A fitted model's guesses for materials that may not exist

compound, space group, case, functional, remark, result
Ag4ZnPd3O8, "C2/m, No. 12", -, ML-HSE, -, estimated band gap 0.11 eV
crystalline W3Cr deposited on amorphous ZrO2, -, -, ML-r²SCAN, a learned potential made the glass; this method failed a lab check, effective work function 3.97 eV
Mn3IrTe8 (10-11), "R-3m, No. 166", -, an ML model of the study of adsorption in HSE06+D4 (starting from r²SCAN's structures), -, adsorption energy of H by HSE06+D4 -0.07 eV
Pb(111)/TaN(110) (rock salt type) stack, -, -, ML-r²SCAN+rVV10, this method failed a lab check, work of separation 1.98 J/m²
Mg3HfAg4, "Pmma, No. 51", -, ML-r²SCAN, -, energy of formation -0.12 eV/atom
amorphous Si60Al23La17 oxide, -, -, an ML model of a learned potential, -, density 3.08 g/cm³
dialuminum triselenide (Al2Se3), "P21/m, No. 11", "neutral Se vacancy, Se-rich", ML-r²SCAN+D4, -, defect formation energy 2.54 eV
Fm-3m Li2S(110) on I41/a SrWO4(001), -, -, ML-r²SCAN+rVV10, this method failed a lab check, work of separation 0.75 J/m²
Sr2TiTa2SeO12, "P3, No. 143", -, ML-HSE, -, electronic permittivity 3.63
Pt(As) alloy at 600 K, -, -, ML-r²SCAN, -, free energy of segregation to grain boundaries -0.71 eV
Sr3Au2Ba9, "Immm, No. 71", -, ML-r²SCAN, -, plasma frequency 1.48 eV
crystalline Ti3TaC4 deposited on amorphous HfSiO4, -, -, ML-r²SCAN, a learned potential made the glass; this method failed a lab check, effective work function 4.61 eV